Compound & Space group & Method & Remark & Result \\
\hline
Pd₁₉Hf₁₆Ni₁₁H₅₄ glass (at.%, 1.889 g/cc) & - & ML-r²SCAN & a learned potential made the glass & static relative permittivity 16 \\
YAl0.25Lu0.75O3/SrTiO3 on BaHf0.25Ti0.75O3(001) & - & an ML model of a dielectric-dependent hybrid + SOC & this method failed a lab check & valence-band offset (YAl₀.₂₅Lu₀.₇₅O₃ minus SrTiO₃) 0.0 eV \\
tetragonal TeO₂(100)/rhombohedral GaF₃(101̄4) stack & - & ML-r2SCAN+rVV10 & this method failed a lab check & interfacial work of separation 0.7 J/m² \\
N₆Sc₈Zr & R3̄ & ML-r²SCAN & - & enthalpy of formation -1.7 eV/atom \\
In₄P₄TeZn & R3m & ML-HSE & - & predicted energy band gap 1.0 eV \\
Sr6SiGeO10 & I-42m & ML-r²SCAN & without LO-TO splitting & highest-frequency Γ mode without LO–TO splitting 882 cm-1 \\
TaIr on GaAs(001) & - & ML-r2SCAN with HSE06 band edges & this method failed a lab check & n-SBH 0.6 eV \\
junction between Al₀.₀₆₂₅Ga₀.₉₃₇₅As₀.₂₅P₀.₇₅ and AlP, coherently strained to (001)-oriented Zn₀.₁₂₅Cd₀.₈₇₅Se & - & ML-HSE06 + SOC & this method failed a lab check & valence-band offset (Al₀.₀₆₂₅Ga₀.₉₃₇₅As₀.₂₅P₀.₇₅ minus AlP) 0.6 eV \\